# Learned estimates of DFT results (not calculations)

ML-r2SCAN+rVV10 gives amorphous tellurium silicon niobium oxide (Si/(Te+Si+Nb) = 0.39, Nb/(Te+Si+Nb) = 0.1) (remark: a learned potential made the glass) a modulus of elasticity in tension of 54 GPa. ML-r2SCAN+rVV10 predicts that the PdSi(011)/Co(0001) interface (remark: this method failed a lab check) has an interfacial cleavage energy of 3.30 J/m2.